Machine-learning estimates for real and hypothetical materials (not simulated directly):

| formula | symmetry | case | functional | heat-capacity-weighted anharmonic linewidth (% of frequency) |
|---|---|---|---|---|
| orthorhombic ScCu3O2(SeO3)2Br | No. 59 | T/K = 300 | ML-r²SCAN | 4.8 |
| rhombohedral Fr3Tb2Cl9 | No. 167 | T/K = 300 | ML-r²SCAN+rVV10 | 6.1 |
| rhombohedral La3TiZn2P2S5 | No. 160 | T/K = 300 | ML-r²SCAN | 2.1 |
| orthorhombic Cu2Zn3O4 | No. 26 | T/K = 300 | ML-r²SCAN | 2.1 |
| NaSn2As3 | Cc | at 300 K | ML-r²SCAN+rVV10 | 2.3 |
| triclinic Bi2TeSeI2 | No. 1 | T/K = 300 | ML-r²SCAN+rVV10 | 2.9 |
| orthorhombic Sr2MgAs2 | No. 36 | T/K = 300 | ML-r²SCAN+rVV10 | 1.2 |
| Li3AlN2 | P21/c | at 300 K | ML-r²SCAN | 2.5 |
| trigonal Ni3Sn2ZrO9 | No. 164 | T/K = 300 | ML-r²SCAN | 1.8 |
| cubic Ag3TaSe4 | No. 215 | T/K = 300 | ML-r²SCAN+rVV10 | 3.8 |
| orthorhombic PtB4O7 | No. 63 | T/K = 300 | ML-r²SCAN+U | 0.5 |
| hexagonal Ga2Te3 | No. 169 | T/K = 300 | ML-r²SCAN | 1.2 |